Estimated by a model fitted to DFT

When cubic CdS(100) on a rhombohedral NaInSe2(10-14) substrate is calculated with ML-predicted r2SCAN+rVV10, the separation work is 0.65 J m-2. When Fm-3m Cu(110) on C2/c GdNbO4(010) is calculated with ML-predicted r2SCAN+rVV10 (remark: this method failed a lab check: work of separation), the separation work is 1.05 J m-2. When η′-Cu6Sn5(100) on a cubic MgTe2(110) substrate is calculated with ML-predicted r2SCAN+rVV10 (remark: this method failed a lab check: work of separation), the separation work is 1.09 J m-2. When Fm-3m Au(100) on Pa-3 PdAs2(110) is calculated with ML-predicted r2SCAN+rVV10, the separation work is 1.81 J m-2. When La(001)/S-ended Ti2SC(0001) is calculated with ML-predicted r2SCAN+rVV10 (remark: this method has passed no lab check, and failed one on pairs that react), the ideal work of separation (W_sep) is 2.78 J m-2. We ran ML-predicted r2SCAN+rVV10 on cubic ScAl3(100) on a rhombohedral PdCoO2(0001) substrate and found that its separation work is 5.54 J m-2. We ran ML-predicted r2SCAN+rVV10 on orthorhombic FeB(001) on a cubic ZrIr3(100) substrate and found that its separation work is 5.35 J m-2. We ran ML-predicted r2SCAN+rVV10 on orthorhombic YGe(001) on a cubic ScPd3(100) substrate and found that its separation work is 2.76 J m-2. When hexagonal Zr5Si3(10-10) on an orthorhombic SrNbO3(100) substrate is calculated with ML-predicted r2SCAN+rVV10, the separation work is 2.52 J m-2. When cubic YSb(100) on a rhombohedral PdCoO2(01-15) substrate is calculated with ML-predicted r2SCAN+rVV10, the separation work is 2.22 J m-2. We ran ML-predicted r2SCAN+rVV10 on cubic MgAg(111) on a tetragonal V3B2(110) substrate and found that its separation work is 2.93 J m-2. When C2/m NbAs2(20-1) on Pmmn TaNi3(100) is calculated with ML-predicted r2SCAN+rVV10, the separation work is 3.52 J m-2.